Compound	Symmetry	Functional	Bulk modulus B_0 [GPa]
orthorhombic La7Al14Ga14CoAs7Pt4	Cmmm	ML-r2SCAN	92